Estimates, from a fitted model

Columns: ML-estimated static relative permittivity; ML-estimated formation enthalpy [eV per atom]; ML-estimated melting point [K]; ML-estimated polycrystalline bulk modulus [GPa]
CaIF | 8 -3.03 1100 24.4
BrCl<sub>5</sub> | 3.6 -0.14 190 6.7
Ba<sub>4</sub>YB<sub>3</sub>O<sub>10</sub> | 12 -3.22 1800 76
Ta<sub>0.16</sub>AgSb<sub>0.84</sub>O<sub>3</sub> | 21 -1.36 1300 141
La<sub>0.8</sub>Sr<sub>0.2</sub>CoO<sub>3</sub> | 24 -2.52 1800 156
NiHfS<sub>3</sub> | 19 -1.22 1600 65
Ca<sub>4</sub>Ta<sub>2</sub>O<sub>9</sub> | 15 -3.37 2400 127
Sr<sub>3</sub>Ti<sub>2</sub>IrO<sub>9</sub> | 39 -2.90 2000 175
Ba<sub>0.3</sub>Ca<sub>0.7</sub>TiO<sub>3</sub> | 490 -3.45 2000 155
Eu2MnNb6CoO21 | 31 -2.83 1700 160
cadmium metatantalate | 36 -2.75 2000 183
Ce<sub>2</sub>MnFeO<sub>6</sub> | 24 -2.93 1900 151
CoI<sub>3</sub> | 6.5 -0.26 560 14.0
Ca<sub>0.2</sub>Ba<sub>0.8</sub>IF | 9 -3.16 1100 33.3
Sr<sub>2</sub>NiSi<sub>2</sub>O<sub>7</sub> | 8 -3.01 2000 105
Sc<sub>0.15</sub>Al<sub>0.85</sub>N | 12 -1.69 2300 184